ML-HSE06 + spin-orbit coupling predicts that the interface of ZnCdSe (Zn fraction 0.125) with CdMgSe (Cd fraction 0.375), strained to GaAs0.1875Sb0.8125 (110) (remark: this method failed a lab check) has a conduction-band offset (Cd0.375Mg0.625Se minus Zn0.125Cd0.875Se) of 0.63 eV.
ML-DFT-HSE06 gives AlGaMgN2O (Cmc21) an estimated E_gap of 3.95 eV.
ML-DFT-r2SCAN predicts that C9Hf24N2O4 (C2/m) has a ħω_p (r²SCAN) of 2.45 eV.
ML-DFT-r2SCAN predicts that Cu2Y2Zn (C2/c) has an unscreened plasma frequency of 3.03 eV.
ML-r²SCAN+rVV10 with HSE06 band edges predicts that Cd (10-10)/BiOCl monolayer (remark: this method failed a lab check) has an electron injection barrier of -0.29 eV.
ML-r²SCAN+rVV10 with HSE06 band edges gives the SrBiO3 (10-1)/Ga2AsP (100) [zincblende (110)] heterojunction a valence-band offset (SrBiO3 minus Ga2AsP) of -0.64 eV.
ML-r²SCAN+rVV10 with HSE06 band edges gives Cmce Ta3I7(110) on R-3m Ca2Pt3O8(0001) a valence-band offset (Ta3I7 minus Ca2Pt3O8) of 0.19 eV.
ML-r²SCAN+rVV10 predicts that CoH10ISi10 (Cmcm) has a mh* of 1.28 m_0.
ML-DFT-r2SCAN predicts that Al13Ge2Ti5 (R-3m) has an estimated E_gap of 0.00 eV.
ML-DFT-r2SCAN gives largely disordered Zr3Pt on amorphous Al2O3 with 2 O/nm² between them (remark: a learned potential made the glass) a work of adhesion Wad for rigid separation of 3.58 J/m^2.
ML-DFT-r2SCAN predicts that C4Ga5 (Amm2) has an estimated E_gap of 0.00 eV.
ML-DFT-r2SCAN gives Mg2Sn3Y (Cmmm) an estimated E_gap of 0.00 eV.
ML-r²SCAN+rVV10 gives amorphous Se-Te-Sn (21 at.% Te and 19 at.% Sn, balance Se) (remark: a learned potential made the glass) a formation energy per atom of -0.10 eV per atom.
ML-r²SCAN+rVV10 with HSE06 band edges gives an In (101)/SiC2N4 (100) Schottky contact (remark: this method failed a lab check) an electron injection barrier of 3.21 eV.
ML-r²SCAN+rVV10 predicts that bilayer LaSe3 (remark: this method failed a lab check) has a reversible work of separation per unit interface area of 0.343 J/m^2.
ML-rev-vdW-DF2 predicts that In3SeZr2 (P-3m1) has an E_f of -0.55 eV per atom.
ML-r²SCAN+rVV10 gives Fe3H6In7O18 (P42/m) a bulk modulus B of 148 GPa.
ML-DFT-r2SCAN predicts that CuInSr2 (Amm2) has a bulk modulus B of 28.2 GPa.
ML-DFT-r2SCAN gives Mg5Zn8Ga5Ge2 (P-4m2) an estimated E_gap of 0.00 eV.
ML-DFT-r2SCAN gives amorphous Sr62Si22W9Y7 oxide (remark: a learned potential made the glass) an ε(0) of 11.9.
ML-DFT-PBEsol predicts that NSbSr (Pnma) has a bulk modulus B of 42.4 GPa.
ML-DFT-r2SCAN gives amorphous Fe51Y34Si15 oxide (remark: a learned potential made the glass) a formation energy per atom of -2.95 eV per atom.
ML-DFT-r2SCAN gives amorphous Co-B-Ga (12 at.% B and 6 at.% Ga, balance Co) (remark: a learned potential made the glass) a formation energy per atom of 0.06 eV per atom.
ML-r²SCAN+rVV10 with HSE06 band edges predicts that the AgGaTe2 (101)/BaMg2Sb2 (0001) heterojunction has a valence-band offset (AgGaTe2 minus BaMg2Sb2) of -0.33 eV.
ML-r²SCAN+rVV10 predicts that amorphous Al-Zr-O (cation ratio Al:Zr = 86:14) (remark: a learned potential made the glass) has an elastic modulus of 157 GPa.
ML-r²SCAN+U+rVV10 gives ClMnO6Se2Sm (P-1) an effective mass of electrons of 4.3 m_0.
ML-DFT-r2SCAN predicts that Cu8NiPtSi6 (I-4m2) has a shear modulus μ of 48.9 GPa.
ML-DD-RSH-CAM predicts that the point defect O_i in O5Si2Sr (Pnma) (remark: further charges may be stable) has a (0/-) defect level above the top of the valence band of 5.25 eV.
ML-r²SCAN+rVV10 predicts that amorphous aluminum titanium bismuth oxide (Al0.61Ti0.21Bi0.18O1.605) (remark: a learned potential made the glass) has an elastic modulus of 118 GPa.
ML-r²SCAN with HSE06 band edges predicts that Nb vacancy in Nb7Al2Cu21Te28S3 (P21) (in the growth that favours it most) (remark: further charges may be stable) has a formation energy with the Fermi level at midgap of 1.86 eV.
ML-r²SCAN+rVV10 predicts that one neodymium and one antimony atom with their lattice sites swapped in NdSb4Te7Y (P2/m) (charge: 0) has a site-exchange energy for two neighboring atoms of 0.07 eV.
ML-HSE06 + spin-orbit coupling predicts that In0.8125Al0.1875As0.5P0.5/InAs0.1875P0.8125 on InP(001) (remark: this method failed a lab check) has a conduction-band offset (InAs0.1875P0.8125 minus In0.8125Al0.1875As0.5P0.5) of -0.11 eV.